Estimates from a network trained on simulations for real and hypothetical materials (not calculations).

With ML-r2SCAN, we obtain for amorphous arsenic-selenium-sulfur (15 at.% As, 55 at.% Se and 30 at.% S) (remark: a learned potential made the glass) a dielectric constant κ (static) of 7.7.